Estimates for ideal, clean interfaces

ML-r2SCAN+rVV10 run on rhombohedral RbHoSe₂(101̄4)/rhombohedral KHoS₂(101̄1) finished: separation work = 0.41 J m-2
ML-r2SCAN+rVV10 run on cubic V₃Sb(100)/anti-Ruddlesden–Popper Ca₄Bi₂O(001) (remark: this method failed a lab check: work of separation) finished: separation work = 1.6 J m-2
ML-r2SCAN+rVV10 run on Ta(110) on MoB(112) (α-MoB structure) (remark: this method has passed no lab check, and failed one on pairs that react) finished: ideal work of separation (W_sep) = 5.08 J m-2
ML-r2SCAN+rVV10 run on cubic TmMg(100)/orthorhombic Ta₃S₂(010) finished: separation work = 2.07 J m-2
ML-r2SCAN+rVV10 run on wurtzite-structured AlN(101̄0)/La(001) interface (remark: this method failed its lab check) finished: ideal work of separation (W_sep) = 2.15 J m-2
ML-r2SCAN+rVV10 run on hexagonal Zr(0001)/orthorhombic YGe(001) finished: separation work = 2.64 J m-2
ML-r2SCAN+rVV10 run on rock-salt TbAs(100)/tetragonal AgGaSe₂(101) (remark: this method failed a lab check: work of separation) finished: separation work = 0.63 J m-2
ML-r2SCAN+rVV10 run on hexagonal YB₂(101̄1)/C15 NdPt₂(111) finished: separation work = 3.07 J m-2
ML-r2SCAN+rVV10 run on Pm-3m Pd3Sn(111) on R-3c AlF3(0001) (remark: this method failed a lab check: work of separation) finished: separation work = 0.38 J m-2
ML-r2SCAN+rVV10 run on tetragonal CuAu(110)/zircon-type YVO₄(110) (remark: this method failed a lab check: work of separation) finished: separation work = 0.77 J m-2
ML-r2SCAN+rVV10 run on hexagonal Co(101̄1)/tetragonal CuAu(101) finished: separation work = 3.31 J m-2
ML-r2SCAN+rVV10 run on cubic ScAs(100)/cubic Ca(100) finished: separation work = 1.33 J m-2
ML-r2SCAN+rVV10 run on Fm-3m GeTe(110) on F-43m ZnS(110) finished: separation work = 0.3 J m-2
ML-r2SCAN+rVV10 run on cubic Y₂Ti₂O₇(100)/rhombohedral GaF₃(011̄2) finished: separation work = 1.38 J m-2
ML-r2SCAN+rVV10 run on Fd-3m ScNi2(111) on R-3m CuGaO2(01-12) (remark: this method failed a lab check: work of separation) finished: separation work = 2.31 J m-2
ML-r2SCAN+rVV10 run on NiAs-type RhTe(101̄1)/hexagonal TiB₂(101̄2) finished: separation work = 3.24 J m-2
ML-r2SCAN+rVV10 run on rock salt-structured LiCl(001)/W(110) interface (remark: this method failed a lab check: a work of adhesion's change between two substrates) finished: ideal work of separation (W_sep) = 0.36 J m-2
ML-r2SCAN+rVV10 run on monoclinic TiO(201̄)/tetragonal MoSi₂(001) finished: separation work = 2.61 J m-2
ML-r2SCAN+rVV10 run on fcc Co(100)/orthorhombic Co₂Si(100) finished: separation work = 4.46 J m-2
ML-r2SCAN+rVV10 run on MnP-structured PdSi(111)/Pb(111) interface (remark: this method has passed no lab check, and failed one on pairs that react) finished: ideal work of separation (W_sep) = 1.38 J m-2
ML-r2SCAN+rVV10 run on hexagonal CuScO₂(112̄2)/cubic AlP(110) finished: separation work = 1.66 J m-2
ML-r2SCAN+rVV10 run on AlB2-type YbSi₂(101̄1)/B2 TiTc(100) finished: separation work = 4.04 J m-2
ML-r2SCAN+rVV10 run on cubic YMg(110)/cubic K₂Se(111) (remark: this method failed a lab check: work of separation) finished: separation work = 0.41 J m-2
ML-r2SCAN+rVV10 run on fcc Pd(110)/orthorhombic PtSi(100) finished: separation work = 4.21 J m-2